Estimates, from a fitted model

# ML-estimated highest optical phonon frequency [cm⁻¹]; ML-estimated formation energy [eV/atom]; ML-estimated Debye temperature [K]; ML-estimated average atomic volume [Å³]
KO9Sb3Sr4 is 693, -2.37, 270, 18.48
SrSi4SO10 is 1210, -2.93, 480, 14.12
K$_{2}$NaYCl$_{6}$ is 291, -2.43, 230, 28.4
SrNaCl$_{3}$ is 238, -2.55, 240, 26.7
Ta$_{5}$As$_{2}$O$_{19}$ is 1034, -2.57, 410, 14.12
SmGe2Au2 is 238, -0.55, 220, 19.62
CoCl$_{4}$O$_{10}$ (No. 11) is 1195, -0.22, 250, 15.18
CaIr$_{0.13}$Rh$_{0.87}$O$_{3}$ is 666, -1.93, 470, 11.23